These calculated values have been blurred a little, so none is exact.

The approximate HSE06 data give the segregation energy (from the interior of In0.5Ga0.5As) for B substituting for Ga or In at the In0.5Ga0.5As/InP(001) interface (sheet concentration of 1.43×10¹⁴ atoms/cm²) as -0.15 eV.
Checked the approximate r2SCAN lowest energy found relative to the nearest pair (charge 0, 4.56 Å apart) for Al_Zn-Li_Zn in zincite (zinc oxide) and got 0.31 eV.
Density functional theory with approximate r2SCAN+rVV10 with HSE06 band edges puts the electron barrier from the lower sheet into the upper for WSi2N4/GeSe bilayer at about 0.2 eV.
Method: approximate r2SCAN+rVV10 with HSE06 band edges; property: hole barrier from the lower sheet into the upper; structure: GeI2/HfSe3 bilayer (remark: this method failed a lab check: barrier for holes); value: 1.17 eV.
For C_O-Hf_Ga in monoclinic gallium oxide, we find the approximate HSE06 binding energy (positive if they attract) (between neutral defects) to be 0.7 eV.
System: N_O-V_Ga in beta-gallium oxide (C2/m, no. 12) (remark: N_O–v_Ga can rearrange into a lower defect); functional: approximate HSE06; metastable transition level above valence band (0/-1): 2.74 eV.
Within the approximate r2SCAN approximation, the transition level above valence band (-1/-2) for W_Hf-O_i in monoclinic hafnium oxide (remark: W_Hf–O_i(-2) is lower with its parts further apart) takes the value 3.92 eV.
The approximate HSE06 + spin-orbit coupling value of the hole barrier from the first layer into the second for the interface of HgMgS (Hg content 50%) with GeSn (Sn content 6.25%), coherently strained to (110)-oriented Al0.625Ga0.375As is -1.7 eV.
Modelling 1L-Sb2Te3 supported on Ru (10-11) (remark: the sheet didn't stay whole) with approximate r2SCAN+rVV10, one finds that the unrelaxed work of separation is 3.6 J/m².
